Output of a DFT surrogate for known or invented materials (not simulated directly).

crystal  space group  theory  ΘD [K]
ZrNi4In intermetallic  F-43m  ML-r2SCAN  396